Machine-learning estimates, not calculations

Within ML-HSE06, a complex of a Ca_Al substitution and P replacing an Al atom in wurtzite AlN is found to have a stabilization energy of the pair in Ca_Al(-1) + P_Al(-2) → Ca_Al–P_Al(-3) of -0.36 eV. Migration of interstitial N in SnO (P4/nmm) (tetragonal, charge +1) was studied in ML-predicted r2SCAN, where its migration enthalpy equals 1.14 eV. A complex of substitutional Si on the C site and the Sn-on-C substitution at nearest-neighbour separation in 4H-SiC was studied in surrogate HSE06, where its binding energy (positive if they attract) (Si_C(0) + Sn_C(+1) → Si_C–Sn_C(+1)) equals 0.38 eV. Within surrogate r2SCAN, S on interstitial sites in charge state +2 in cuprite Cu2O is found to have a hopping barrier for long-range diffusion of 0.75 eV. Within ML-estimated HSE06, the Se_O-Y_Zr complex in monoclinic ZrO2 (P21/c) is found to have a pair binding energy for a Fermi level at mid-gap of 0.13 eV. Within surrogate HSE06, a complex of a K atom occupying a Ti site and an extra, interstitial Cu atom in rutile TiO2 (remark: shallow levels aren't counted) is found to have a ε(+1/-1) − E_V of 1.07 eV. A vacant Zr site beside Mg at a Zr site in zircon, ZrSiO4 was studied in ML-HSE06 (remark: shallow levels aren't counted), where its (0/-1) level measured from the valence band maximum equals 1.18 eV. The nearest-neighbour pair of substitutional Mo on the W site and a single Zn atom replacing W in 2H-WSe2 was studied in ML-predicted HSE06, where its binding energy for all-neutral constituents equals 0.04 eV.